# Neural-network predictions for materials that may not exist (not simulated directly)

amorphous Ge29Sb30Se37S4 / ML-r2SCAN+rVV10 (remark: a learned potential made the glass) / E: 28 GPa
a-As–Te–Se (8 at.% As, 51 at.% Te and 41 at.% Se) / ML-r2SCAN+rVV10 (remark: a learned potential made the glass) / E: 17 GPa
a-Ti₀.₅₃Si₀.₂₄Ta₀.₂₃Ox / ML-r2SCAN+rVV10 (remark: a learned potential made the glass) / E: 91 GPa
a-Hf–B–Se (34 at.% Hf, 16 at.% B and 50 at.% Se) / ML-r2SCAN+rVV10 (remark: a learned potential made the glass) / E: 64 GPa
a-In–Ge–Sb–Se (29 at.% In, 16 at.% Ge, 28 at.% Sb and 27 at.% Se) / ML-r2SCAN+rVV10 (remark: a learned potential made the glass) / E: 38 GPa
a-Zn₀.₄₈Sn₀.₃₂Ga₀.₂Ox / ML-r2SCAN+rVV10 (remark: a learned potential made the glass) / E: 112 GPa
a-Ge₀.₆₈Ca₀.₂B₀.₁₂Ox / ML-r2SCAN+rVV10 (remark: a learned potential made the glass) / E: 59 GPa
a-Nb–Si–H (19 at.% Nb, 59 at.% Si and 22 at.% H, mass density 2.310 g cm⁻³) / ML-r2SCAN+rVV10 (remark: a learned potential made the glass) / E: 119 GPa